| formula | space group | method | predicted min. direct gap [eV] |
|---|---|---|---|
| GeBN2I | P1 | ML-r2SCAN+rVV10 | 2.33 |
| PbFe3O13Nb3 | P21/m | ML-r2SCAN+U | 2.27 |
| C13Li11ClF3NO2 | P-1 | ML-r2SCAN+rVV10 | 1.87 |
| MnBa3F6 | I4/mmm | ML-r2SCAN+U | 2.90 |
| ZrCdLi2F8 | I-4 | ML-HSE06 | 8.29 |
| Ca4MgO5 | P3m1 | ML-GW (G0W0 from r2SCAN) | 5.93 |
| potassium strontium vanadate (KSrVO4) | Pnma | ML-r²SCAN | 4.34 |
| Y2SrGeN4 | Cmcm | ML-HSE06 | 2.14 |